AlTiTaO6 (P321); ML-DFT (r2SCAN); heat of formation: -3.24 eV/atom
Re(0001) on B-ended W2B(001) (CuAl2 structure); ML-r2SCAN+rVV10 (remark: this method failed a lab check); work of separation (WoS): 5.30 J m-2
Au7Rb3 (Cmmm, orthorhombic), (010) facet; ML-DFT (PBEsol); E_surf: 0.49 J m-2
Ta0.73Si0.27O1.257N0.738 glass; ML-r2SCAN+rVV10 (remark: a learned potential made the glass); formation energy per atom: -2.27 eV/atom